| Crystal | Space group | System | Functional | Remark | Result |
|---|---|---|---|---|---|
| ordered LaBeGe0.5Si0.5 | Imm2 | - | ML-DFT-r2SCAN | - | estimated energy gap 0.00 eV |
| amorphous 48SiO2–21.3La2O3–12Al2O3–18.7ZnO (mol%) | - | - | ML-r²SCAN+rVV10 | a learned potential made the glass | mass density 4.37 g cm⁻³ |
| InCuNa2F8 | P-1 | interstitial H (H_i) | ML-r²SCAN with HSE06 band edges | further charges may be stable | ε(+/0) − E_v 2.06 eV |
| amorphous Si48Co16B18Nb18 | - | - | ML-DFT-r2SCAN | a learned potential made the glass; the modulus is about 15% above a fully relaxed glass's | Young's modulus 172 GPa |
| ScSi on InP(001) | - | - | ML-DFT-r2SCAN | - | interfacial energy σ -0.32 J/m^2 |
| P63mc InN(11-20)/P-1 In4Sn3O12(001) | - | - | ML-r²SCAN+rVV10 | this method failed a lab check | W_sep 1.84 J/m^2 |
| Cd2HgSeS2 | Cmc21 | - | ML-r²SCAN+rVV10 | - | isotopically pure average lattice thermal conductivity at 300 K (r2SCAN, BTE) 0.91 W m⁻¹ K⁻¹ |
| Bi2(SO3)3 | P21/c | O vacancy | ML-r²SCAN with HSE06 band edges | further charges may be stable | ε(+/0) − E_v 2.17 eV |
| Al2TaZr | P4/mmm | - | ML-DFT-r2SCAN | - | plasma frequency ω_p 5.58 eV |
| Ta | Im-3m | dilute Rh solute | ML-DFT-r2SCAN | - | solution enthalpy referenced to the pure solute element -1.49 eV |
| Sb2O3Cl4 | C2/c | (100) slab | ML-r²SCAN+D4 | - | ionization potential (IP) 8.30 eV |
| amorphous 50SiO2–30CaO–20TiO2 (mol%) | - | - | ML-r²SCAN with HSE06's shift | a learned potential made the glass; this method failed a lab check | estimated optical band gap (Tauc) 4.60 eV |
| Fr3La(AsO4)2 | P-3m1 | - | ML-DFT-r2SCAN | - | electron effective mass 0.41 mₑ |
| Na2ZrTiZn12 | I4/mmm | (411) surface | ML-DFT-r2SCAN | - | surface formation energy 0.98 J/m^2 |
| ML HfSe2 in contact with RuAl(110) | - | - | ML-r²SCAN+rVV10 | - | rigid work of separation 1.21 J/m^2 |
| PdAgSbS3 | P212121 | N atom occupying a S lattice site (N_S) | ML-DFT-HSE06 | further charges may be stable | ε(0/-) − E_v 0.28 eV |